Values estimated by a neural network for real and hypothetical materials

According to ML-DFT-HSE06, the (10-10) surface plane of BaSiTeO6 (P-31c) (from the bulk band edges) has an ionization potential of 7.99 eV.
According to ML-DFT-HSE06, the (10-1) surface of Na2SnCl6 (P21/c) (from the bulk band edges) has an ionization potential of 8.76 eV.